Properties predicted by machine learning.

Crystal, Symmetry, Case, Functional, Remark, (0/-1) CTL below the CBM [eV]
Sr6Tl12Si3Po2O24, Pmm2, V_Si center, ML-r2SCAN with HSE06 band edges, further charges may be stable, 1.20
magnesium niobium oxide (Mg4Nb2O9), P-3c1, Nb_Mg center, ML-DD-RSH-CAM, further charges may be stable, 1.22
arsenopyrite iron arsenic sulfide, -, Te_S center, ML-r2SCAN with HSE06 band edges, further charges may be stable, 0.31
Na5Gd4Si4O16F, I-4, F vacancy, ML-DFT-HSE06, further charges may be stable, 0.67